Machine-learning estimates, not calculations

surrogate HSE06 run on θ-Al2O3, Cu_i interstitial paired with an extra, interstitial iron atom (remark: shallow levels aren't counted) finished: transition level above valence band (+4/+3) = 1.29 eV
ML-estimated HSE06 run on B3 AlAs, rhenium at an aluminum site beside molybdenum on the aluminum site finished: binding energy, neutral complex from neutral partners = 0.42 eV
ML-predicted HSE06 run on diamond, Zr on C's site next to interstitial O finished: binding energy with the Fermi level at the valence band's top = 2.36 eV
ML-predicted HSE06 run on diamond cubic Si (space group Fd-3m), Ag-on-Si substitution with P at a site normally held by Si as its nearest neighbour finished: binding energy (attraction positive) for Ag_Si(-1) + P_Si(+1) → Ag_Si–P_Si(0) = 1.16 eV
ML-predicted HSE06 run on hexagonal BN, nearest-neighbor pair of La on the B site and Be on the B site finished: complex binding energy for total charge +1 = 2.12 eV
ML-estimated HSE06 run on CuAu-I ordered InGaAs2 (space group P-4m2), nearest-neighbor pair of Te in place of one As atom and Mg at an In site, an ordered alloy finished: binding energy of the complex formed via Mg_In(-1) + Te_As(+1) → Mg_In–Te_As(0) = 0.43 eV
ML-estimated HSE06 run on α-quartz SiO2, Hf_Si substitutional defect next to the Be_Si substitutional defect finished: fixed-charge binding energy for Be_Si(0) + Hf_Si(0) → Be_Si–Hf_Si(0) = 1.21 eV
ML-predicted HSE06 run on YF3 (space group Pnma), Cr atom at an interstitial site in charge state +2, orthorhombic finished: energy barrier for diffusion (excluding formation) = 1.51 eV
surrogate HSE06 run on crystalline InGaZnO4, with Ga and Zn ordered in rows, 1NN complex of substitutional Si on the O site with one Y atom in place of a host Ga atom (remark: shallow levels aren't counted) finished: 0/-1 level, VBM-referenced = 2.58 eV
surrogate HSE06 run on zincite (ZnO), N substituting for O directly beside a single N interstitial (remark: shallow levels aren't counted) finished: energy of the +2/+1 transition above the valence band top = 0.9 eV
estimated r2SCAN run on GaP (space group F-43m), Re_Ga-V_Ga pair, q = -1, zinc-blende finished: energy barrier for diffusion (excluding formation) = 2.45 eV
ML-HSE06 run on wurtzite AlN (space group P63mc), complex of Li occupying one Al site and interstitial O at nearest-neighbour separation finished: binding energy of the -4 complex = -1.38 eV